Estimates from a network trained on simulations for materials that may not exist

Formula; Symmetry; System; Theory; Work function [eV]
Cs3Au; C2/m; (110) surface; ML-r2SCAN; 1.86